{"formula": "melt-quenched amorphous ZrO2-HfO2-TiO2-ZnO (31 mol% HfO2, 8 mol% TiO2 and 6 mol% ZnO, balance ZrO2)", "xc": "ML-DFT (r2SCAN)", "remark": "a learned potential made the glass", "static dielectric constant": 22.3}
{"formula": "LaScN2", "sg": "#166", "case": "(10-14) slab", "xc": "an ML model of the study of adsorption in HSE06+D4 (starting from r²SCAN's structures)", "adsorption energy of CO by HSE06+D4 [eV]": -1.52}
{"formula": "CuAsF6", "sg": "#225", "xc": "ML-DFT (r2SCAN)", "bulk modulus [GPa]": 57}
{"formula": "film of Au(100) on As2O5(100)", "xc": "ML-r²SCAN+rVV10", "remark": "this method failed a lab check", "work of separation [J/m²]": 0.90}
{"formula": "Lu9Al3O2", "sg": "#164", "case": "(0001) slab", "xc": "ML-DFT (r2SCAN)", "work function [eV]": 3.70}
{"formula": "Mg5(BO3)3F", "sg": "Pnma", "case": "S on F's site", "xc": "ML-r²SCAN with HSE06 band edges", "remark": "further charges may be stable", "transition level above valence band (0/-1) [eV]": 2.83}
{"formula": "C5H4AuN2O6Re", "sg": "#14", "xc": "ML-r²SCAN+rVV10", "mean electron effective mass [electron masses]": 5.5}
{"formula": "Li2AtBr", "sg": "P3m1", "xc": "ML-r²SCAN+rVV10", "hole mass [m_e]": 1.44}